Learned estimates of DFT results for known or invented materials (not simulated directly)

| Compound | Space group | Method | Ionic permittivity |
|---|---|---|---|
| Fe1 Mn1 O12 P1 Sr6 | P-1 | ML-r2SCAN+U and HSE06 | 14.9 |